Properties predicted by machine learning for materials that may not exist (not calculations).

[ML-r²SCAN+rVV10 and r²SCAN] LaAlGeS4 [P21]: peak electromechanical coupling k² of the shear thickness mode = 2.9 %
[ML-r²SCAN] Ba5Ta2O10 [No. 9]: peak electromechanical coupling k² of the shear thickness mode = 2.5 %